Surrogate-model predictions

[estimated r2SCAN+rVV10] magnesium fluoride (101)/beryllium aluminate (100) interface: interface separation energy = 1.62 J m⁻²
[estimated r2SCAN+rVV10] SrMg2Bi2 (10-11)/erbium oxyselenide (01-11) interface: interface separation energy = 0.74 J m⁻²
[estimated r2SCAN+rVV10] zirconium monotelluride (10-11)/cadmium chloride (0001) interface (remark: this method failed a lab check: work of separation): interface separation energy = 0.94 J m⁻²
[estimated r2SCAN+rVV10] Fd-3m LaRh2(111) on P63mc GaN(10-10) (remark: this method failed a lab check: work of separation): interface separation energy = 2.25 J m⁻²
[estimated r2SCAN+rVV10] Pm-3m LaAlO3(110) on P-4m2 HgCdTe2(100) [zincblende (110)]: interface separation energy = 0.46 J m⁻²
[estimated r2SCAN+rVV10] copper cadmium germanium selenide (001)/Ba3TiS5 (001) interface: interface separation energy = 0.74 J m⁻²
[estimated r2SCAN+rVV10] lead (111) on B-type pentoxide-type tantalum pentoxide (111) (remark: this method failed a lab check: a work of adhesion's change between two substrates): work of interfacial separation per unit area = 0.41 J m⁻²
[estimated r2SCAN+rVV10] Mo3Te4 (10-11)/trigonal germanium dioxide (01-11) interface (remark: this method failed a lab check: work of separation): interface separation energy = 1.05 J m⁻²
[estimated r2SCAN+rVV10] zirconium dihydride (101)/silver gallium sulfide (103) interface (remark: this method failed a lab check: work of separation): interface separation energy = 1.38 J m⁻²
[estimated r2SCAN+rVV10] Rh(111) on SiC(11−20) (4H structure) (remark: this method failed its lab check): work of interfacial separation per unit area = 3.84 J m⁻²
[estimated r2SCAN+rVV10] aluminum (111)/HfRu (110) interface: interface separation energy = 3.38 J m⁻²
[estimated r2SCAN+rVV10] tungsten disilicide (110)/CaMg2As2 (0001) interface (remark: this method failed a lab check: work of separation): interface separation energy = 1.74 J m⁻²
[estimated r2SCAN+rVV10] palladium diarsenide (110)/sodium (110) interface: interface separation energy = 1.34 J m⁻²
[estimated r2SCAN+rVV10] PtSn2 (110)/sodium lutetium sulfide (0001) interface (remark: this method failed a lab check: work of separation): interface separation energy = 0.43 J m⁻²
[estimated r2SCAN+rVV10] Ti2GaN (0001)/lanthanum indate (110) interface (remark: this method failed a lab check: work of separation): interface separation energy = 3.93 J m⁻²
[estimated r2SCAN+rVV10] TiRe (110)/Ta6S (10-1) interface: interface separation energy = 4.57 J m⁻²
[estimated r2SCAN+rVV10] FeAl3Si2 (110)/TiRe (110) interface: interface separation energy = 4.33 J m⁻²
[estimated r2SCAN+rVV10] P4/mbm KAlF4(001) on Fd-3m ZnAl2S4(100): interface separation energy = 0.22 J m⁻²
[estimated r2SCAN+rVV10] Pnnm CuSe2(010) on R-3c InBO3(10-14) (remark: this method failed a lab check: work of separation): interface separation energy = 0.58 J m⁻²
[estimated r2SCAN+rVV10] YNi2 (110)/AlTi4N3 (0001) interface: interface separation energy = 4.31 J m⁻²
[estimated r2SCAN+rVV10] trinickel boride (010)/Ba5Ta4O15 (0001) interface (remark: this method failed a lab check: work of separation): interface separation energy = 1.21 J m⁻²
[estimated r2SCAN+rVV10] thorium (100)/A15 tungsten (100) interface: interface separation energy = 4.28 J m⁻²
[estimated r2SCAN+rVV10] Fd-3m YRh2(110) on F-43m CdTe(110) (remark: this method failed a lab check: work of separation): interface separation energy = 1.8 J m⁻²
[estimated r2SCAN+rVV10] RbTmO2 (10-14)/barium hexafluorogermanate (10-10) interface: interface separation energy = 0.63 J m⁻²